Machine-learning estimates, not calculations

## Mn2Au (001) deposited on HfGeO4 (103)
estimated r2SCAN+rVV10 results
remark: this method failed a lab check: work of separation
work of separation: 2.49 J m-2

## Pm-3m LuMg(110) on F-43m BN(110)
estimated r2SCAN+rVV10 results
remark: this method failed a lab check: work of separation
work of separation: 1.91 J m-2

## TiB (001) deposited on Co2Si (001)
estimated r2SCAN+rVV10 results
work of separation: 4.69 J m-2

## P6322 SrTa4O11(10-12) on R-3m Ba3Nb2O8(01-12)
estimated r2SCAN+rVV10 results
work of separation: 1.44 J m-2